Surrogate-model predictions

formula; symmetry; case; theory; result
monoclinic HfO₂; P2₁/c; Al_Hf–Sr_Hf complex; estimated HSE; association energy (isolated defects minus complex) for (Al_Hf–Sr_Hf) (q = -1) from Al_Hf (q = -1) + Sr_Hf (q = 0) 1.77 eV
tungstenite (WS₂); P6₃/mmc; Al_W–Liᵢ complex; ML-HSE; association energy (isolated defects minus complex) for Fermi level in the middle of the gap 1.35 eV
hexagonal La₂O₃; -; As_La–Hᵢ complex; surrogate HSE; association energy (isolated defects minus complex) for (As_La–Hᵢ) (q = -5) from As_La (q = -4) + Hᵢ (q = -1) 0.21 eV
rutile SnO₂; P4₂/mnm; As_O–Ti_Sn complex; ML-predicted HSE; association energy (isolated defects minus complex) for (As_O–Ti_Sn) (q = +6) from As_O (q = +5) + Ti_Sn (q = +1) 0.79 eV
monoclinic ZrO2; P21/c; Al on Zr's site next to Si on Zr's site; ML-predicted HSE; association energy (isolated defects minus complex) for (Al_Zr–Si_Zr) (q = -3) from Al_Zr (q = -1) + Si_Zr (q = -2) 0.14 eV
wurtzite AlN; P63mc; Ca on Al's site next to Nb on Al's site; surrogate HSE; association energy (isolated defects minus complex) for neutral pair from neutral constituents 3.57 eV
GaAs; -; P_Ga–Cuᵢ complex; surrogate HSE; association energy (isolated defects minus complex) for (P_Ga–Cuᵢ) (q = +1) from P_Ga (q = 0) + Cuᵢ (q = +1) 0.74 eV
rhombohedral LaAlO3; R-3c; Ge on La's site next to Sr on La's site; ML-estimated HSE; association energy (isolated defects minus complex) for (Ge_La–Sr_La) (q = 0) from Ge_La (q = +1) + Sr_La (q = -1) 0.24 eV
GaN; -; Be_Ga–Y_Ga complex; ML-predicted HSE; association energy (isolated defects minus complex) for (Be_Ga–Y_Ga) (q = -1) from Be_Ga (q = -1) + Y_Ga (q = 0) 0.2 eV
α-quartz SiO₂; P3₂21; V_O–Liᵢ complex; estimated HSE; association energy (isolated defects minus complex) for (V_O–Liᵢ) (q = +1) from V_O (q = 0) + Liᵢ (q = +1) -0.11 eV
bixbyite In₂O₃; Ia3̄; Na_In–Fᵢ complex; ML-estimated HSE; association energy (isolated defects minus complex) for (Na_In–Fᵢ) (q = 0) from Na_In (q = 0) + Fᵢ (q = 0) 1.17 eV
InGaZnO₄; P2/m; Al_Ga–Ca_Ga complex, ordered alloy structure; ML-predicted HSE; association energy (isolated defects minus complex) for (Al_Ga–Ca_Ga) (q = 0) from Al_Ga (q = 0) + Ca_Ga (q = 0) 0.08 eV
diamond-cubic Ge; Fd-3m; Be on Ge's site next to W on Ge's site; ML-HSE; association energy (isolated defects minus complex) for (Be_Ge–W_Ge) (q = 0) from Be_Ge (q = -2) + W_Ge (q = +2) 1.29 eV
cuprite Cu₂O; -; Cd_Cu–I_O complex; ML-HSE; association energy (isolated defects minus complex) for (Cd_Cu–I_O) (q = 0) from Cd_Cu (q = +1) + I_O (q = -1) 0.91 eV
cubic CaF₂; -; Si_Ca–Fᵢ complex; ML-HSE; association energy (isolated defects minus complex) for Fermi level in the middle of the gap 1.68 eV
cubic Y₂O₃; -; Ga_O–V_O complex; ML-HSE; association energy (isolated defects minus complex) for (Ga_O–V_O) (q = -1) from Ga_O (q = -1) + V_O (q = 0) 0.92 eV
2H-MoS₂; P6₃/mmc; Mg_Mo–Te_S complex; ML-estimated HSE; association energy (isolated defects minus complex) for (Mg_Mo–Te_S) (q = -1) from Mg_Mo (q = -1) + Te_S (q = 0) 0.59 eV
cubic Sc2O3; Ia-3; Sn on Sc's site next to interstitial N; ML-HSE; association energy (isolated defects minus complex) for (Sn_Sc–Nᵢ) (q = +4) from Sn_Sc (q = +1) + Nᵢ (q = +3) -0.45 eV
ZrSiO4; I41/amd; Be on Si's site next to a vacancy of Si; surrogate HSE; association energy (isolated defects minus complex) for (Be_Si–V_Si) (q = -1) from Be_Si (q = -1) + V_Si (q = 0) 0.91 eV
beta-Si₃N₄; P6₃/m; N_Si–Liᵢ complex; ML-HSE; association energy (isolated defects minus complex) for (N_Si–Liᵢ) (q = -3) from N_Si (q = -3) + Liᵢ (q = 0) 4.3 eV
monoclinic Ga₂O₃; -; Sb_Ga–V_Ga complex; estimated HSE; association energy (isolated defects minus complex) for (Sb_Ga–V_Ga) (q = -1) from Sb_Ga (q = +2) + V_Ga (q = -3) 2.68 eV
4H-SiC; P63mc; Sc on C's site next to Sc on Si's site; ML-predicted HSE; association energy (isolated defects minus complex) for (Sc_C–Sc_Si) (q = +1) from Sc_C (q = +2) + Sc_Si (q = -1) 1.87 eV
α-Al₂O₃; -; In_Al–Clᵢ complex; surrogate HSE; association energy (isolated defects minus complex) for (In_Al–Clᵢ) (q = -3) from In_Al (q = -2) + Clᵢ (q = -1) 0.28 eV
2H-WSe₂; -; Ge_W–Sc_W complex; surrogate HSE; association energy (isolated defects minus complex) for (Ge_W–Sc_W) (q = 0) from Ge_W (q = 0) + Sc_W (q = 0) 0.39 eV